Learned estimates of DFT results for possibly hypothetical materials (not first-principles results).

| Compound | Method | Unrelaxed work of separation [J/m²] |
|---|---|---|
| IrTe<sub>2</sub> contact to monolayer HfSe<sub>2</sub> | ML-r2SCAN+rVV10 | 0.28 |